Estimates, from a fitted model

# ML-estimated cell parameter a [Å]; ML-estimated Debye characteristic temperature [K]; ML-estimated bulk modulus [GPa]
KCrF₆ [R3̄, rhombohedral] is 6.7 220 15.0
Co₂Cr₂Au [Fd3̄m, cubic] is 4.01 360 171
Nb₂N₀.₁As₀.₉C [P6₃/mmc, hexagonal] is 3.27 520 225
TbCu₃N [Pm3̄m, cubic] is 4.15 340 125
PrAlCu₂ [Fm3̄m, cubic] is 6.6 240 80
Ba₆Ta₄Al₄₃ [P6₃/mcm, hexagonal] is 9.9 360 71
NdOsVO [P4/nmm] is 4.28 280 151
V₁.₁₇Ni₀.₇₅O₀.₉₆F₀.₁₂ [Pn3̄m, cubic] is 5.91 470 189
NdTlGa [P6̄2m, hexagonal] is 4.89 220 63
Ca2CuSn2O7 [P-421m] is 7.1 430 122
CrB2Rh5Si2 [P4/mbm] is 8.3 410 236
Mn0.12Pt0.88 [Fm-3m] is 6.7 250 255
LiZn₂Cr₃O₈ [Fd3̄m, cubic] is 8.6 550 170
Be₂NF [I4₁/amd, tetragonal] is 3.77 910 110
Yb2.97Er0.03H8 [P-31m] is 5.39 330 52
Rb4Cl2S [I4/mmm] is 5.42 160 15.7
K₃In₂Cl₉ [R3̄c, rhombohedral] is 9.9 170 15.0
P3Pb [Pm-3m] is 6.12 220 45.1
TmAgSi [P63mc] is 6.5 340 100
VCu₃ [Pm3̄m, cubic] is 3.61 350 139
Ca3SnTe [Pm-3m] is 5.48 270 38.6
TiCuO [P6mm, hexagonal] is 3.73 470 158
Ho₄MnGa₁₂ [Im3̄m, cubic] is 8.7 310 86
FeCuNiP₂ [P3̄m1, trigonal] is 3.98 400 145
Rb2Si3TiS9 [P63/m] is 9.7 260 25.1
Gd2Al6Si4Ag [R-3m] is 4.15 380 83
Al₃ZnPt₃ [Ia3̄d, cubic] is 7.5 340 176
BaPr₂FeS₅ [I4/mcm, tetragonal] is 8.4 270 63
NdSn₂Ru₂ [I4/mmm, tetragonal] is 4.43 250 109
Sr₀.₅₄Ca₀.₄₆Al₂Ge₂ [P3̄m1, trigonal] is 4.16 340 61
LaHfCo₂ [Fm3̄m, cubic] is 5.83 240 95
Hf₀.₁₂Ti₀.₈₈Se₂ [P3̄m1, trigonal] is 3.54 230 39.1